Formula	Symmetry	Functional	Remark	Result
Ag4 Cr1 Rh4	I4/mmm, no. 139	ML-r2SCAN	-	shear modulus 57 GPa
(100) Co3 O9 Y4 surface	Cmcm, no. 63	ML-RPBE	-	adsorption energy of H by RPBE -0.12 eV
β-Al1.25In0.25Ga0.5O3/β-Al0.5Ga1.5O3 on β-Ga2O3(010)	-	an ML model of a dielectric-dependent hybrid + spin-orbit coupling	this method failed a lab check	hole barrier from the first layer into the second -0.22 eV
Co3 S4	Pmmm, no. 47	ML-r²SCAN+rVV10	-	shear modulus 68 GPa